{"formula": "Nb3Ag2TeSe6", "sg": "#38", "case": "(013) face", "xc": "ML-RPBE", "DFT-RPBE adsorption energy E_ads of H [eV]": 0.0}
{"formula": "TaPd3/AlGaAs2(001)", "xc": "ML-r²SCAN with HSE06 band edges", "remark": "this method failed a lab check", "φ_Bn [eV]": 0.9}
{"formula": "Au3PdLa2Si4", "sg": "#146", "xc": "ML-PBEsol with spin–orbit coupling", "electron-phonon resistivity at 300 K [μΩ-cm]": 35}
{"formula": "TiHf3Y2TeO10", "sg": "#121", "xc": "ML-r2SCAN meta-GGA", "electronic contribution to the dielectric constant from r2SCAN": 5.4}
{"formula": "Ru13Cr3As16", "sg": "#146", "xc": "ML-r2SCAN meta-GGA", "bulk modulus B_0 [GPa]": 167}
{"formula": "amorphous Al-Si-Ta-O-N (cation ratio Al:Si:Ta = 64:30:6, N/(N+O) = 0.11)", "xc": "an ML model of a learned potential", "mass per unit volume [g cm⁻³]": 3.2}
{"formula": "Y3TiO5(OH)3", "sg": "P21/m", "xc": "ML-HSE06 hybrid DFT", "predicted E_gap [eV]": 5.4}
{"formula": "Sc2O3", "sg": "Ia-3", "case": "Zr on Sc's site, in the growth that favours it most", "xc": "ML-r²SCAN with HSE06 band edges", "remark": "further charges may be stable", "ΔH_f (E_F = E_VBM + E_g/2) [eV]": -1.5}
{"formula": "amorphous Ir47Y45Ta8 oxynitride with 26% N", "xc": "ML-r2SCAN meta-GGA", "remark": "a learned potential made the glass", "E_form [eV atom⁻¹]": -2.2}
{"formula": "C18H20CeTa4O6Cu2", "sg": "#2", "xc": "ML-r²SCAN+rVV10", "formation energy from the elements [eV atom⁻¹]": -0.5}
{"formula": "Nd2SrO4", "sg": "#12", "case": "(100) face", "xc": "ML-r²SCAN+U", "remark": "4f levels left out", "ionization energy [eV]": 4.4}
{"formula": "amorphous Zn-Ga-In-O (cation ratio Zn:Ga:In = 55:25:20)", "xc": "ML-r2SCAN meta-GGA", "remark": "a learned potential made the glass", "static dielectric constant": 13}
{"formula": "Pt2Hg4Sn2Dy10La5", "sg": "#10", "xc": "ML-r2SCAN meta-GGA", "remark": "4f levels left out", "predicted E_gap [eV]": 0.0}
{"formula": "Zr–Ir–Mg–B glass (64 at.% Zr, 20 at.% Ir, 4 at.% Mg and 12 at.% B)", "xc": "ML-r2SCAN meta-GGA", "remark": "a learned potential made the glass", "density (d) [g cm⁻³]": 8.6}
{"formula": "bilayer Cr2TlS3", "xc": "ML-r²SCAN+rVV10", "remark": "this method failed a lab check", "interlayer separation energy [J/m^2]": 0.41}
{"formula": "Au5Pt2Ge", "sg": "#55", "case": "neutral point defect V_{Au}, Au-rich conditions", "xc": "ML-r2SCAN meta-GGA", "defect formation energy [eV]": 0.2}